Estimates for ideal, clean interfaces

Formula  Theory  Remark  W_sep [J m-2]
Al(001) on TaC(110) (rock salt structure)  ML-r2SCAN+rVV10  this method has passed no lab check, and failed one on pairs that react  3.51
cobalt aluminide (110)/yttrium diboride (10−11) (aluminium diboride structure) interface  ML-r2SCAN+rVV10  this method has passed no lab check, and failed one on pairs that react  3.03
Fm-3m Cu(100) on F-43m CdS(100)  ML-r2SCAN+rVV10  this method failed a lab check: work of separation  1.97
Pm-3m NbRh3(100) with a Pm-3m thorium monotelluride (111) overlayer  ML-r2SCAN+rVV10  -  3.84